Estimated by a model fitted to DFT

We ran ML-estimated DFT-HSE06 on the Zn_{Al}-H_{i} complex in rhombohedral lanthanum aluminate (R-3c, rhombohedral) (remark: shallow levels aren't counted) and found that its (2−/0) charge transition level below the CBM is 0.81 eV.
When Sb on Zn's site next to Se on S's site in zinc-blende ZnS (F-43m) is calculated with ML-estimated DFT-HSE06 (remark: shallow levels aren't counted), the (0/+) charge transition level above the VBM is 2.44 eV.
We ran ML-DFT-HSE06 on the C_{O}-La_{O} complex in hexagonal lanthanum oxide (P-3m1, trigonal) and found that its complex binding energy (positive = bound) for Fermi energy at the conduction band edge is 0.53 eV.
We ran estimated DFT-HSE06 on the Ca_{Zr}-La_{Zr} complex in ordered Hf0.5Zr0.5O2 (Pc, monoclinic) (chemically ordered alloy) (remark: shallow levels aren't counted) and found that its (3−/−) charge transition level above the VBM is 1.47 eV.
When the P_{Si}-Na_{i} complex in alpha-quartz silica is calculated with estimated DFT-HSE06, the complex binding energy (positive = bound) for P_{Si}^{•} + Na_{i}^{•} ⇌ (P_{Si}–Na_{i})^{••} is -1.29 eV.
When the Cl_{O}-In_{Si} complex in hafnon (hafnium silicate) is calculated with surrogate DFT-HSE06, the complex binding energy (positive = bound) for Fermi energy at mid-gap is 1 eV.
When F migration by the interstitial mechanism in Rh (Fm-3m) (fcc) is calculated with ML-DFT-r2SCAN, the migration barrier is 0.85 eV.
When diffusion of the Ag_{Ga}-V_{Ga} complex in zincblende gallium arsenide (q=-5) is calculated with ML-estimated DFT-r2SCAN, the migration barrier is 1.95 eV.
We ran estimated DFT-HSE06 on the Ca_{Ga}-Sn_{Ga} complex in β-gallium oxide (C2/m, monoclinic) (remark: shallow levels aren't counted) and found that its (0/+) charge transition level above the VBM is 0.48 eV.
When the complex formed by C replacing N and interstitial vanadium in β-silicon nitride (P63/m, hexagonal) is calculated with ML-estimated DFT-HSE06 (remark: shallow levels aren't counted), the (−/0) charge transition level above the VBM is 4.73 eV.
When the In_{B}-Si_{B} complex in h-boron nitride is calculated with ML-DFT-HSE06, the complex binding energy (positive = bound) for Fermi energy at the conduction band edge is 0.38 eV.
We ran surrogate DFT-r2SCAN on Zr migration by the vacancy mechanism in SiC (F-43m) (3C, on Si's site, paired with a vacancy of Si, charge +1) and found that its migration barrier is 5.89 eV.
When the Ca_{Hf}-P_{Hf} complex in monoclinic hafnium oxide is calculated with ML-predicted DFT-HSE06, the complex binding energy (positive = bound) for Ca_{Hf}^{×} + P_{Hf}^{•} ⇌ (Ca_{Hf}–P_{Hf})^{•} is 1.07 eV.
We ran estimated DFT-HSE06 on Y on Zr's site next to interstitial Mn in monoclinic ZrO2 (P21/c) and found that its complex binding energy (positive = bound) for Y_{Zr}′ + Mn_{i}^{•••} ⇌ (Y_{Zr}–Mn_{i})^{••} is 0.87 eV.
We ran ML-predicted DFT-HSE06 on La migration by the interstitial mechanism in BeO (P63mc) (wurtzite, charge +3) and found that its migration barrier is 3.07 eV.
When diffusion of the Cl_{Au}-V_{Au} complex in fcc gold is calculated with ML-predicted DFT-r2SCAN, the migration barrier is 0.62 eV.
We ran ML-DFT-HSE06 on the Ti_{Ga}-F_{i} complex in IGZO (P2/m, monoclinic) (chemically ordered alloy) and found that its complex binding energy (positive = bound) for Ti_{Ga}^{•} + F_{i}^{×} ⇌ (Ti_{Ga}–F_{i})^{•} is 0.27 eV.
When the Li_{Ge}-C_{i} complex in rutile germanium dioxide is calculated with ML-estimated DFT-HSE06, the complex binding energy (positive = bound) for Li_{Ge}′′ + C_{i}^{••••} ⇌ (Li_{Ge}–C_{i})^{••} is 5.45 eV.
When Mg on Sn's site next to interstitial Cu in rutile SnO2 (P42/mnm) is calculated with estimated DFT-HSE06, the complex binding energy (positive = bound) for Mg_{Sn}^{×} + Cu_{i}^{••} ⇌ (Mg_{Sn}–Cu_{i})^{••} is 1.68 eV.
We ran surrogate DFT-HSE06 on the B_{In}-P_{In} complex in ZB indium phosphide (remark: shallow levels aren't counted) and found that its (0/+) charge transition level above the VBM is 0.98 eV.
We ran ML-predicted DFT-HSE06 on As on Ge's site next to Pd on Ge's site in diamond-cubic Ge (Fd-3m) (remark: shallow levels aren't counted) and found that its (−/0) charge transition level above the VBM is 0.41 eV.
When the In_{C}-Co_{i} complex in cubic diamond (carbon) is calculated with ML-predicted DFT-HSE06, the complex binding energy (positive = bound) for In_{C}′ + Co_{i}^{•} ⇌ (In_{C}–Co_{i})^{×} is 1.63 eV.
When the P_{Si}-Y_{Si} complex in zirconium silicate (I41/amd, tetragonal) is calculated with ML-predicted DFT-HSE06, the complex binding energy (positive = bound) for P_{Si}′ + Y_{Si}′ ⇌ (P_{Si}–Y_{Si})′′ is 0.13 eV.
We ran ML-estimated DFT-HSE06 on the La_{Ge}-H_{i} complex in zincblende Si0.5Ge0.5 (chemically ordered alloy) (remark: shallow levels aren't counted) and found that its (+/2+) charge transition level above the VBM is 0.16 eV.